Learned estimates of DFT results for known or invented materials.

When Zr₃NbS₈ (Pmmm) is calculated with ML-r2SCAN+rVV10, the predicted Eg is 0.00 eV.
We ran ML-r2SCAN meta-GGA on Ca₁₆ZrSi₇O₃₂ (P1) and found that its predicted Eg is 4.95 eV.
When Ca₈Au₂Si (C2/m) is calculated with ML-r2SCAN meta-GGA, the predicted Eg is 0.00 eV.
We ran ML-r2SCAN meta-GGA on MgRu₂O (Pmna) and found that its predicted Eg is 0.00 eV.